Provenance: each value below was estimated by a machine-learned model emulating the named method, and none was calculated or measured. Some random noise has been added.

Result for the nearest-neighbour pair of one Mo atom in place of a host Ga atom and interstitial Al in InGaAs2 (P-4m2), ML-predicted HSE06 level, pairing energy (isolated neutral defects minus neutral pair, positive if bound): 1.0 eV.
Our ML-predicted HSE06 estimate of the binding energy (drop in energy from two distant neutral defects to one neutral pair) for a single Cl atom replacing Sb with Br substituting for Sb as its nearest neighbour in zinc-blende GaSb is 0.61 eV.
Going by ML-predicted HSE06, the pair dissociation energy (energy needed to split the neutral pair into isolated neutral defects) for a pair of adjacent defects in CdTe comprising one Mn atom in an interstitial position and Si substituting for Te should be 2.9 eV.
For substitutional S on the O site next to the Hf-on-Al substitution in Al2O3 (R-3c), the complex binding energy (sum of the two neutral formation energies minus that of the neutral pair) expected from ML-predicted HSE06 is about -0.33 eV.
